Learned estimates of DFT results for known or invented materials (not first-principles results)

When In9SnRh3Se2S18 (space group P1, triclinic) (at 300 K) is calculated with ML-DFT-r2SCAN, the percentage contribution of tunneling to thermal conductivity is 8.8.

We ran ML-r2SCAN+rVV10 on BaNaScSe3 (barium sodium scandium selenide) (space group Cmcm, orthorhombic) (at 300 K) and found that its percentage contribution of tunneling to thermal conductivity is 9.1.

We ran ML-r2SCAN+U on Mn2Cr3Co5Te3O26 (space group Pbam, orthorhombic) (at 300 K) and found that its percentage contribution of tunneling to thermal conductivity is 6.3.

We ran ML-DFT-r2SCAN on Ba3Mg5In2O11 (barium magnesium indium oxide) (space group F-43m, cubic) (at 300 K) and found that its percentage contribution of tunneling to thermal conductivity is 15.7.

When KZnCl3 (potassium zinc chloride) (space group C2/m, monoclinic) (at 300 K) is calculated with ML-r2SCAN+U, the percentage contribution of tunneling to thermal conductivity is 36.3.

When BaHf(PO4)2 (space group C2) (at 300 K) is calculated with ML-DFT-r2SCAN, the percentage contribution of tunneling to thermal conductivity is 21.7.

When Sr2CaSb2 (space group Cmc21) (at 300 K) is calculated with ML-r2SCAN+rVV10, the percentage contribution of tunneling to thermal conductivity is 9.3.

When Ba2CaSnSe4 (barium calcium tin selenide) (space group P-1, triclinic) (at 300 K) is calculated with ML-r2SCAN+rVV10, the percentage contribution of tunneling to thermal conductivity is 16.2.

When Dy3NiInSe7 (space group P63) (at 300 K) is calculated with ML-DFT-r2SCAN, the percentage contribution of tunneling to thermal conductivity is 22.8.

We ran ML-r2SCAN+U on La3CrGaSO7 (space group R-3) (at 300 K) and found that its percentage contribution of tunneling to thermal conductivity is 16.4.

When Sr3Zn6W5O24 (space group Cmc21) (at 300 K) is calculated with ML-DFT-r2SCAN, the percentage contribution of tunneling to thermal conductivity is 42.3.

When MnTeF4 (space group C2/m, monoclinic) (at 300 K) is calculated with ML-r2SCAN+rVV10, the percentage contribution of tunneling to thermal conductivity is 18.3.